| compound | theory | remark | work of interfacial separation [J/m^2] |
|---|---|---|---|
| MgBr₂(0001) deposited on rhombohedral LaAlO₃(011̄2), fit 3 | ML-r2SCAN+rVV10 | this method failed a lab check | 0.26 |
| SrZrN₂(101̄4) deposited on Ge₃N₄(101̄0) | ML-r2SCAN+rVV10 | this method failed a lab check | 2.12 |
| Li₂S(111) deposited on Mg₃Sb₂(0001), fit 3 | ML-r2SCAN+rVV10 | this method failed a lab check | 0.71 |
| F-43m NdPdBi(100) on Pnnm CuSe2(101) | ML-r2SCAN+rVV10 | this method failed a lab check | 1.58 |
| AcOCl(001) deposited on CaMg₂As₂(0001) | ML-r2SCAN+rVV10 | this method failed a lab check | 0.43 |
| WB(001) deposited on cubic CdS(110) | ML-r2SCAN+rVV10 | this method failed a lab check | 1.19 |
| Ti(101̄1) deposited on cubic CdS(111)A | ML-r2SCAN+rVV10 | this method failed a lab check | 2.96 |
| TaSb₂(001) deposited on TiAlN₂(001) [rock salt (100)] | ML-r2SCAN+rVV10 | this method failed a lab check | 2.39 |